I4/mcm TlInTe2(100) on F-43m ZnSe(110), fit 2
functional: ML-r2SCAN+rVV10 with HSE06 band edges
valence band offset ΔE$_{v}$ (positive if lower in ZnSe): 0.43 eV

Fm-3m BaTe(100) on Pn-3m Cu2O(110)
functional: ML-r2SCAN+rVV10 with HSE06 band edges
valence band offset ΔE$_{v}$ (positive if lower in Cu$_{2}$O): 0.06 eV

SiO$_{2}$(100) [P4$_{1}$2$_{1}$2] deposited on tetragonal Ba$_{2}$HfS$_{4}$(001), coincidence cell 2
functional: ML-r2SCAN+rVV10 with HSE06 band edges
valence band offset ΔE$_{v}$ (positive if lower in Ba$_{2}$HfS$_{4}$): -2.21 eV

rhombohedral CaSnF$_{6}$(01-12) deposited on hexagonal InGaO$_{3}$(11-20)
functional: ML-r2SCAN+rVV10 with HSE06 band edges
valence band offset ΔE$_{v}$ (positive if lower in InGaO$_{3}$): -3.39 eV

C2/m AlNbO4(20-1) on Pnma GeS(100)
functional: ML-r2SCAN+rVV10 with HSE06 band edges
valence band offset ΔE$_{v}$ (positive if lower in GeS): -1.98 eV

I-42d CuBSe2(103) on R-3c RhF3(10-14)
functional: ML-r2SCAN+rVV10 with HSE06 band edges
valence band offset ΔE$_{v}$ (positive if lower in RhF$_{3}$): 1.33 eV

tetragonal CuGaSe$_{2}$(101) deposited on tetragonal SnO$_{2}$(110)
functional: ML-r2SCAN+rVV10 with HSE06 band edges
valence band offset ΔE$_{v}$ (positive if lower in SnO$_{2}$): 2.86 eV

Pnma TaVO5(101) on Cmce P(010)
functional: ML-r2SCAN+rVV10 with HSE06 band edges
valence band offset ΔE$_{v}$ (positive if lower in P): -3.66 eV

orthorhombic Cs$_{2}$Se$_{3}$(010) deposited on rhombohedral NaLuS$_{2}$(10-14)
functional: ML-r2SCAN+rVV10 with HSE06 band edges
valence band offset ΔE$_{v}$ (positive if lower in NaLuS$_{2}$): 0.49 eV

R-3 MgPdF6(0001) on Ia-3 La2O3(110)
functional: ML-r2SCAN+rVV10 with HSE06 band edges
valence band offset ΔE$_{v}$ (positive if lower in La$_{2}$O$_{3}$): -2.81 eV

cubic BaF$_{2}$(111) deposited on cubic InP(110)
functional: ML-r2SCAN+rVV10 with HSE06 band edges
valence band offset ΔE$_{v}$ (positive if lower in InP): -4.98 eV

monoclinic Al$_{2}$O$_{3}$(100) deposited on orthorhombic Ba$_{2}$ZnBi$_{2}$(010)
functional: ML-r2SCAN+rVV10 with HSE06 band edges
valence band offset ΔE$_{v}$ (positive if lower in Ba$_{2}$ZnBi$_{2}$): -5.03 eV

cubic NaI(110) deposited on hexagonal BaAl$_{2}$O$_{4}$(10-10), coincidence cell 2
functional: ML-r2SCAN+rVV10 with HSE06 band edges
valence band offset ΔE$_{v}$ (positive if lower in BaAl$_{2}$O$_{4}$): 1.54 eV

orthorhombic MgTi$_{2}$O$_{5}$(110) deposited on orthorhombic AlGaN$_{2}$(100) [wurtzite (11-20)]
functional: ML-r2SCAN+rVV10 with HSE06 band edges
valence band offset ΔE$_{v}$ (positive if lower in AlGaN$_{2}$): -1.77 eV

tetragonal CdAs$_{2}$(100) deposited on tetragonal BaTiO$_{3}$(100)
functional: ML-r2SCAN+rVV10 with HSE06 band edges
valence band offset ΔE$_{v}$ (positive if lower in BaTiO$_{3}$): 2.76 eV

orthorhombic BaMgF$_{4}$(010) deposited on rhombohedral CuFeO$_{2}$(01-12)
functional: ML-r2SCAN+rVV10 with HSE06 band edges
valence band offset ΔE$_{v}$ (positive if lower in CuFeO$_{2}$): -4.98 eV

cubic Ag$_{2}$MoO$_{4}$(110) deposited on hexagonal WSe$_{2}$(0001)
functional: ML-r2SCAN+rVV10 with HSE06 band edges
valence band offset ΔE$_{v}$ (positive if lower in WSe$_{2}$): -0.99 eV

rhombohedral AgInO$_{2}$(01-12) deposited on cubic BeTe(111)A, coincidence cell 3
functional: ML-r2SCAN+rVV10 with HSE06 band edges
valence band offset ΔE$_{v}$ (positive if lower in BeTe): -1.42 eV

cubic HfO$_{2}$(111) deposited on orthorhombic Sr$_{2}$Ge(100)
functional: ML-r2SCAN+rVV10 with HSE06 band edges
valence band offset ΔE$_{v}$ (positive if lower in Sr$_{2}$Ge): -4.92 eV

Fm-3m LiCl(100) on P3221 SiO2(10-10)
functional: ML-r2SCAN+rVV10 with HSE06 band edges
valence band offset ΔE$_{v}$ (positive if lower in SiO$_{2}$): 0.97 eV

monoclinic SrBi$_{2}$O$_{4}$(100) deposited on monoclinic As$_{2}$Te$_{3}$(100)
functional: ML-r2SCAN+rVV10 with HSE06 band edges
valence band offset ΔE$_{v}$ (positive if lower in As$_{2}$Te$_{3}$): -0.83 eV

orthorhombic PbZrO$_{3}$(100) deposited on cubic LuN(100)
functional: ML-r2SCAN+rVV10 with HSE06 band edges
valence band offset ΔE$_{v}$ (positive if lower in LuN): -1.33 eV

I41/amd HfSiO4(100) on P63mc ZnO(10-10)
functional: ML-r2SCAN+rVV10 with HSE06 band edges
valence band offset ΔE$_{v}$ (positive if lower in ZnO): -1.64 eV

Pnma Ca2Si(001) on Pnma MoO3(100)
functional: ML-r2SCAN+rVV10 with HSE06 band edges
valence band offset ΔE$_{v}$ (positive if lower in MoO$_{3}$): 2.96 eV